Estimates, from a fitted model

# ML-estimated bulk modulus [GPa]; ML-estimated hardness [GPa]; ML-estimated highest phonon frequency ω_max [cm-1]; ML-estimated polycrystalline Young's modulus [GPa]
I4/m Nb4Ir5, 290 8.6 243 327
HfSi0.029C0.938, 240 26.8 552 434
Eu2MnGe3O10, 120 7.8 881 116
K6NiW3Br2Cl18, 17 1.30 370 20.5
DyFe10Mn2, 130 7.0 342 187
Nd2Te2O7, 80 4.44 724 96
InS2, 52 2.64 417 60
Zr4Pb2O, 120 4.96 419 131
Ti0.3Nb0.7N, 300 19.5 582 436
CoNiSe, 110 2.73 271 111
Sc6Al5, 80 3.46 345 115
Pd0.85Rh0.15, 190 0.83 224 161
Al1.96Cu0.04Se2.85, 42 3.55 433 54
P2_12_12_1 Tl2Se5, 18 0.57 249 22.3
Cd3IrN, 120 4.39 450 121
NaAuI4, 14 0.72 202 14.6
In0.06Cr1.94O3, 230 23.3 682 292
HgSe0.9S0.1, 56 0.418 238 39.1
Pm-3m W0.97Mo0.03N0.94, 390 20.5 510 450
TiNi2Ge, 170 4.87 246 130
Y0.75Lu0.25NaS2, 49 2.24 286 78
Cmcm Yb3As4, 78 4.13 221 88
C2/c BaCoGe2O6, 90 5.9 875 105
Zn0.87Be0.13Te, 53 1.70 406 65
Ca3EuW2Si2O14, 110 7.0 1062 125
Sr2YTaS6, 68 2.95 413 82
Cs4FeBr6, 14 0.60 172 16.6
Sr7SiGe2H2O14, 80 6.2 1571 106
PrAlO4, 160 11.2 793 210
Cs3AgP4Se7.97S0.03, 16 1.06 437 20.4
Sc2MnV2O9, 120 7.3 895 128
Cs7Hg3Cl13, 11 0.427 273 10.0